| Crystal | Symmetry | Method | Remark | Result |
|---|---|---|---|---|
| C18H14Au2PdS2 | P-1 | ML-HSE06 | - | estimated E_gap 2.64 eV |
| molybdic anhydride (MoO3) | P1 | ML-HSE06 | - | high-frequency relative permittivity 4.72 |
| GeTa | Cmcm | ML-r2SCAN | - | rigidity modulus 72 GPa |
| interface of LaIn0.25Sc0.75O3 with PbZrO3, strained to NdScO3 (001) | - | an ML model of a dielectric-dependent hybrid + SOC | this method failed a lab check | band offset CBM(PbZrO3) − CBM(LaSc0.75In0.25O3) -2.30 eV |